Estimated by a model fitted to DFT

crystal  method  remark  result
Pb-terminated PbTiO3(100) (tetragonal perovskite type) covered by Pd(001)  surrogate r2SCAN+rVV10  this method failed a lab check: a work of adhesion's change between two substrates  ideal work of separation (W_sep) 1.2 J m⁻²
RbLuO2(0001)/ZnO(0001)A  surrogate r2SCAN+rVV10  -  separation work 0.8 J m⁻²
Fm-3m Ir(111) on C2/c Ta2O5(100)  surrogate r2SCAN+rVV10  this method failed a lab check: work of separation  separation work 1.6 J m⁻²
CuMnAs(001)/Al(100)  surrogate r2SCAN+rVV10  -  separation work 3.1 J m⁻²
LaAlO3(11−20) (rhombohedral perovskite type) covered by Ce(111)  surrogate r2SCAN+rVV10  this method failed a lab check: a work of adhesion's change between two substrates  ideal work of separation (W_sep) 1.9 J m⁻²
KLaTe2(0001)/RbDyS2(0001)  surrogate r2SCAN+rVV10  -  separation work 0.8 J m⁻²
PdSi(011)/Sr2TiO4(001)  surrogate r2SCAN+rVV10  this method failed a lab check: work of separation  separation work 1.2 J m⁻²
Cmcm CaAg(001) on Pm-3m TbMg(100)  surrogate r2SCAN+rVV10  -  separation work 1.7 J m⁻²
hexagonal CdSe(10-10)/Li2Se(111)  surrogate r2SCAN+rVV10  -  separation work 0.5 J m⁻²
Nb2AlC(0001)/TlI(010)  surrogate r2SCAN+rVV10  this method failed a lab check: work of separation  separation work 1.3 J m⁻²
LaSb(100)/CdTe(100)  surrogate r2SCAN+rVV10  this method failed a lab check: work of separation  separation work 0.9 J m⁻²
La2O2S(01-11)/LaBO3(100)  surrogate r2SCAN+rVV10  -  separation work 0.9 J m⁻²
Hf5Te4(110)/ScS(100)  surrogate r2SCAN+rVV10  -  separation work 0.9 J m⁻²
hexagonal BN(0001)/Na2S(111)  surrogate r2SCAN+rVV10  -  separation work 0.3 J m⁻²
Fm-3m Cu(110) on P4/nmm PbBrF(001)  surrogate r2SCAN+rVV10  this method failed a lab check: work of separation  separation work 0.5 J m⁻²
Pnnm PtO2(110) on Fm-3m LiH(100)  surrogate r2SCAN+rVV10  -  separation work 2.2 J m⁻²
Ga2AsP(001) [zincblende (100)]/RbAu(110)  surrogate r2SCAN+rVV10  -  separation work 0.8 J m⁻²
Sr2Nb5O9(001)/InPS4(100)  surrogate r2SCAN+rVV10  this method failed a lab check: work of separation  separation work 1.2 J m⁻²
ThN(100)/NbRu(110)  surrogate r2SCAN+rVV10  -  separation work 2.6 J m⁻²
Hf(0001) on LiTaO3(11−20) (lithium niobate structure)  surrogate r2SCAN+rVV10  this method failed a lab check: a work of adhesion's change between two substrates  ideal work of separation (W_sep) 2.7 J m⁻²
Au(111)/SrSn(001)  surrogate r2SCAN+rVV10  -  separation work 1.8 J m⁻²
Ag2BaSnSe4(010)/LaSeF(0001)  surrogate r2SCAN+rVV10  -  separation work 0.6 J m⁻²
Ru7B3(0001)/BeSe(111)A  surrogate r2SCAN+rVV10  this method failed a lab check: work of separation  separation work 2.7 J m⁻²
SrPd5(11-21)/NiS(11-20)  surrogate r2SCAN+rVV10  -  separation work 2.1 J m⁻²
Pbam Y4C5(010) on I41/amd YVO4(100)  surrogate r2SCAN+rVV10  this method failed a lab check: work of separation  separation work 2.3 J m⁻²
Pd(110)/Cu2CdSnTe4(101)  surrogate r2SCAN+rVV10  this method failed a lab check: work of separation  separation work 2.7 J m⁻²
SiTe2(0001)/VRh3(100)  surrogate r2SCAN+rVV10  -  separation work 2.8 J m⁻²
I41/amd Mo2N(001) on Cmcm VB(111)  surrogate r2SCAN+rVV10  -  separation work 4.2 J m⁻²
P63/mmc C(0001) on P63mc Ru7B3(0001)  surrogate r2SCAN+rVV10  -  separation work 1.2 J m⁻²
AlInN2(100) [wurtzite (11-20)]/tetragonal ZrO2(100)  surrogate r2SCAN+rVV10  -  separation work 1.9 J m⁻²
P21/m TaSe3(10-2) on Fm-3m Rb2SnCl6(110)  surrogate r2SCAN+rVV10  this method failed a lab check: work of separation  separation work 0.2 J m⁻²
TaB(010)/PtS(101)  surrogate r2SCAN+rVV10  this method failed a lab check: work of separation  separation work 4.1 J m⁻²